formula & theory & remark & electron Schottky barrier [eV] \\
\hline
Fd-3m LiZn(110) on P3121 BiPO4(0001) & ML-r2SCAN+rVV10 with HSE06 band edges & this method failed a lab check & 1.43 \\
film of rutile IrO$_2$(110) on tetragonal La$_2$O$_2$Te(101), fit 3 & ML-r2SCAN+rVV10 with HSE06 band edges & this method failed a lab check & 2.46 \\
film of fcc Ag(100) on half-Heusler YNiSb(100) & ML-r2SCAN+rVV10 with HSE06 band edges & this method failed a lab check & 0.19 \\
Fm-3m LaSb(100) on Pbcn BiVO4(010) & ML-r2SCAN+rVV10 with HSE06 band edges & this method failed a lab check & 0.28 \\
film of L21 Co$_2$FeAl(100) on trigonal SrMg$_2$As$_2$(0001), fit 2 & ML-r2SCAN+rVV10 with HSE06 band edges & this method failed a lab check & 0.40 \\
film of cubic LaMg$_2$(111) on cubic BP(110) & ML-r2SCAN+rVV10 with HSE06 band edges & this method failed a lab check & 1.22 \\
film of cubic ScAl$_3$(100) on orthorhombic SrSnO$_3$(101), fit 3 & ML-r2SCAN+rVV10 with HSE06 band edges & this method failed a lab check & -0.19 \\
Cmcm ZrSi2(010) on P-3m1 Hf2N2S(01-11) & ML-r2SCAN+rVV10 with HSE06 band edges & this method failed a lab check & 0.18 \\
film of hexagonal NbAu$_2$(11-20) on rock-salt MgO(100) & ML-r2SCAN+rVV10 with HSE06 band edges & this method failed a lab check & 3.12 \\
film of tetragonal Ta$_2$Se(001) on cuprite Cu$_2$O(110) & ML-r2SCAN+rVV10 with HSE06 band edges & this method failed a lab check & 1.04 \\
film of MAX-phase V$_2$GaC(0001) on rock-salt MgO(100) & ML-r2SCAN+rVV10 with HSE06 band edges & this method failed a lab check & 2.59 \\
P-6m2 WC(10-10) on Fm-3m K2Te(110) & ML-r2SCAN+rVV10 with HSE06 band edges & this method failed a lab check & 0.97 \\